Surrogate-model predictions

Calculations on a complex of substitutional Li on the Hf sublattice and a Li atom at an interstitial site in monoclinic HfO2 with ML-HSE06 (remark: shallow levels aren't counted) yield a (0/-2) level measured from the valence band maximum of 1.44 eV.
Calculations on fluorine substituting for silicon next to antimony replacing a silicon atom in diamond cubic Si with ML-predicted HSE06 (remark: shallow levels aren't counted) yield a thermodynamic +2/+1 level above the valence band of 0.33 eV.
With ML-predicted HSE06, we obtain for substitutional N on the O site adjacent to a single As atom replacing Si in hafnon, HfSiO4 (remark: shallow levels aren't counted) a thermodynamic +5/+2 level above the valence band of 0.67 eV.
Calculations on the P_Se-Ti_W pair in bulk 2H-WSe2 with surrogate HSE06 (remark: shallow levels aren't counted) yield a transition level for -2/-3 relative to the VBM of 1.33 eV.
Calculations on a complex of Mg in place of one Si atom and a V_Si vacancy in orthorhombic Si2N2O with estimated HSE06 (remark: shallow levels aren't counted) yield a E(-1/-2) − E_VBM of 3.03 eV.
Calculations on a complex of substitutional Ga on the C sublattice and a Cr atom at an interstitial site in 4H-SiC with estimated HSE06 (remark: shallow levels aren't counted) yield a ε(+2/+1) − E_V of 0.46 eV.
Calculations on Be on Zn's site next to N on O's site in wurtzite ZnO (P63mc) with ML-predicted HSE06 (remark: shallow levels aren't counted) yield a E(+4/+3) − E_VBM of 0.07 eV.
With estimated HSE06, we obtain for the nearest-neighbour pair of Ta occupying one Zr site and Zn at a site normally held by Zr in monoclinic ZrO2 (P21/c) (remark: shallow levels aren't counted) a ε(0/-1) − E_V of 1.03 eV.
With surrogate HSE06, we obtain for a nearest-neighbor pair of P replacing a B atom and a N_B substitution in bulk hexagonal BN (remark: shallow levels aren't counted) a 0/-1 ionization level above the VBM of 4.73 eV.
With ML-HSE06, we obtain for S replacing a C atom paired with a Cl_i interstitial in diamond (remark: shallow levels aren't counted) an energy of the +1/0 transition above the valence band top of 3.41 eV.
With ML-estimated HSE06, we obtain for the Se_O-V_Ge complex in rutile GeO2 (remark: shallow levels aren't counted) a transition level above valence band (+2/0) of 1.71 eV.
Calculations on Si on Sb's site next to interstitial F in zinc-blende GaSb with estimated HSE06 (remark: shallow levels aren't counted) yield a ε(0/-2) above the valence band maximum of 0.5 eV.
With estimated HSE06, we obtain for a single C atom replacing Sn and the Sr_Sn substitutional defect on neighbouring sites in rutile SnO2 (P42/mnm) (remark: shallow levels aren't counted) a -1/-2 ionization level above the VBM of 1.69 eV.
Calculations on substitutional S on the As site next to Fe on the Ga sublattice in zinc-blende GaAs (F-43m) with ML-estimated HSE06 (remark: shallow levels aren't counted) yield a ε(+1/0) − E_V of 0.04 eV.
With ML-HSE06, we obtain for a Li interstitial beside a P_Si substitution in SiGe, ordered as zinc blende (the real alloy is random) (remark: shallow levels aren't counted) a ε(+2/0) referenced to the valence band edge of 0.82 eV.
Calculations on a nearest-neighbor pair of sodium replacing a beryllium atom and substitutional chlorine on the oxygen sublattice in bromellite (BeO) with ML-estimated HSE06 (remark: shallow levels aren't counted) yield a position of the +1/0 level above the VBM of 1.15 eV.
Calculations on a Si atom occupying a Ti site beside Li replacing a Ti atom in anatase TiO2 with ML-predicted HSE06 (remark: shallow levels aren't counted) yield a ε(0/-1) referenced to the valence band edge of 1.3 eV.
With ML-predicted HSE06, we obtain for the Co_i defect next to F at an interstitial site in zinc-blende GaP (remark: shallow levels aren't counted) a location of ε(+2/0) above the valence band edge of 0.03 eV.
With ML-HSE06, we obtain for the Sc_i-Sc_i pair in cubic Sc2O3 (Ia-3) (remark: shallow levels aren't counted) a ε(+6/+4) referenced to the valence band edge of 3.34 eV.
With ML-HSE06, we obtain for a nearest-neighbor pair of magnesium on the titanium site and a Cd_Ti substitution in tetragonal SrTiO3 (I4/mcm) (remark: shallow levels aren't counted) a ε(0/-2) above the valence band maximum of 0.85 eV.
Calculations on the Ag_Ga-Ag_In complex in In0.5Ga0.5As, with In and Ga in alternate (001) planes (the real alloy is mostly random) with estimated HSE06 (remark: shallow levels aren't counted) yield a position of the -1/-2 level above the VBM of 0.31 eV.
Calculations on the Be_i defect adjacent to one H atom in an interstitial position in alpha-Al2O3 with estimated HSE06 (remark: shallow levels aren't counted) yield a location of ε(+3/+1) above the valence band edge of 3.87 eV.
Calculations on a defect pair of a monovacancy and interstitial vanadium in Ge with ML-estimated HSE (remark: shallow levels aren't counted) yield a transition level above valence band (-1/-2) of 0.66 eV.
With ML-HSE06, we obtain for Ag substituting for Si and Zr occupying one Si site side by side in β-Si3N4 (P63/m) (remark: shallow levels aren't counted) a (0/-1) level measured from the valence band maximum of 0.88 eV.